Within ML-r²SCAN, monoclinic Rb3Te4 (001) (space group C2/m, monoclinic) is found to have a surface energy per unit area of 0.15 J/m2.
Within ML-RPBE, the (011) surface of Li2C (space group Pnma) is found to have a C adsorption energy (RPBE) of 3.44 eV.
triclinic HgSrAg2Se2F2 (space group P-1, triclinic) was studied in ML-r²SCAN (remark: without LO-TO splitting), where its highest-frequency Γ mode without LO–TO splitting equals 294 cm-1.
Within ML-r²SCAN, monoclinic Ni2Rh6Pt (space group C2/m, monoclinic) is found to have a plasma energy ħω_p of 4.79 eV.
Within an ML model of a dielectric-dependent hybrid + spin-orbit coupling, a Na0.5Ag0.5Ta0.5Nb0.5O3/NaTaO3 heterostructure, pseudomorphic on Na0.5Ag0.5Ta0.5Nb0.5O3(001) (remark: this method failed a lab check) is found to have a valence band offset Ev(first layer) − Ev(second layer) of 0.88 eV.
orthorhombic Al2BBi (111) (space group Cmcm, orthorhombic) was studied in ML-r²SCAN, where its workfunction equals 4.10 eV.
Within ML-r2SCAN+rVV10 with HSE06 band edges, R-3m Ge4As2Te7(0001) on Pnnm RuSb2(010) is found to have a valence band offset Ev(film) − Ev(substrate) of 0.63 eV.
Ta2AlC on diamond(111) was studied in ML-r2SCAN with HSE06 band edges (remark: this method failed a lab check), where its Schottky barrier Φn equals 4.45 eV.
a KNbO3/AgTaO3 heterostructure, pseudomorphic on CaZrO3(001) was studied in an ML model of a dielectric-dependent hybrid + spin-orbit coupling (remark: this method failed a lab check), where its valence band offset Ev(first layer) − Ev(second layer) equals -0.40 eV.
a GaSb/In0.5Al0.0625Ga0.4375Sb heterostructure, pseudomorphic on In0.75Al0.25As(001) was studied in ML-HSE06 + spin-orbit coupling (remark: this method failed a lab check), where its valence band offset Ev(first layer) − Ev(second layer) equals -0.15 eV.
Within ML-r2SCAN+rVV10, the Mg(10-10)/ML PtTe2 junction is found to have an energy per unit area to separate the interface into unrelaxed slabs of 0.76 J/m2.
orthorhombic Ti5Y6 (space group Immm, orthorhombic) was studied in ML-r²SCAN, where its plasma energy ħω_p equals 1.58 eV.
the trigonal SrGeTeO6(0001)/trigonal CdAs2O6(10-11) heterojunction was studied in ML-r2SCAN+rVV10 with HSE06 band edges, where its valence band offset Ev(film) − Ev(substrate) equals 2.87 eV.
Within ML-r2SCAN, quasi-harmonic to first order, rhombohedral CoPt (space group R-3m, rhombohedral) is found to have an αV/3 at 300 K (r2SCAN) of 11.9 10⁻⁶/K.
orthorhombic Sc2TiN3 (space group Immm, orthorhombic) was studied in ML-PBEsol, where its predicted electronic band gap equals 0.00 eV.
glassy Te-Sn (33 at.% Sn, balance Te) was studied in ML-r2SCAN+rVV10 (remark: a learned potential made the glass), where its E-modulus equals 23.5 GPa.
Within ML-r²SCAN, PdIn on InAlP2(110) is found to have an interfacial energy γ of 0.80 J/m2.
monolayer BiOBr on As(01-12) was studied in ML-r2SCAN+rVV10, where its energy per unit area to separate the interface into unrelaxed slabs equals 0.27 J/m2.
Within ML-r2SCAN+rVV10, monoclinic Sr2PtS6 (space group C2/m, monoclinic) (remark: without LO-TO splitting) is found to have a highest-frequency Γ mode without LO–TO splitting of 455 cm-1.
Hf on AlAs(110) was studied in ML-r²SCAN, where its interfacial energy γ equals 0.04 J/m2.
A neutral Sn vacancy in Ag2ZnSnS4 (space group I-4) (Sn-rich) was studied in ML-r²SCAN, where its defect formation energy equals 4.18 eV.
Within ML-r2SCAN+rVV10 with HSE06 band edges, substitutional F on the Se site in rhombohedral tungsten sulfoselenide (space group R3m, rhombohedral) (remark: further charges may be stable) is found to have an ε(−/0) − Ev of 1.30 eV.
AgMg(110) deposited on SnO(001) was studied in ML-r2SCAN+rVV10 with HSE06 band edges, where its Schottky barrier Φn equals -0.36 eV.
glassy silicon potassium oxide (Si0.82K0.18O1.73) was studied in ML-r2SCAN+rVV10 (remark: a learned potential made the glass), where its E-modulus equals 49.7 GPa.
Substitutional N on the S site in orthorhombic LiSrLaS3 (space group Pnma, orthorhombic) was studied in ML-HSE06 (remark: further charges may be stable), where its ε(−/0) − Ev equals 1.17 eV.
Within ML-r2SCAN+rVV10 with HSE06 band edges, the orthorhombic Ta3N5(110)/tetragonal CuInS2(110) heterojunction is found to have a valence band offset Ev(film) − Ev(substrate) of -0.98 eV.
NiSb on ZnS(110) was studied in ML-r²SCAN, where its interfacial energy γ equals 1.07 J/m2.
orthorhombic Nd3BiO7 (space group Cmcm, orthorhombic) was studied in ML-HSE06 with spin-orbit coupling where it matters, over all directions, where its average electron effective mass equals 0.63 m_0.
Sc5Si3 on InGaP2(110) was studied in ML-r2SCAN with HSE06 band edges (remark: this method failed a lab check), where its Schottky barrier Φn equals 0.70 eV.
Within ML-r2SCAN with hybrid band edges, amorphous Nb0.9Si0.1O2.45 on monolayer WS2 (remark: a learned potential made the glass; this method failed a lab check) is found to have a conduction band discontinuity (insulator relative to the semiconductor) of -0.06 eV.
Within ML-HSE06, hexagonal Rb3W2Cl9 (10-11) (space group P63/mmc, hexagonal) (from the bulk band edges) is found to have a VBM depth below vacuum of 5.66 eV.
Within ML-r2SCAN+rVV10, Rb2BaCdBi2 (space group Pmc21) is found to have an enthalpy of formation of -0.69 eV atom⁻¹.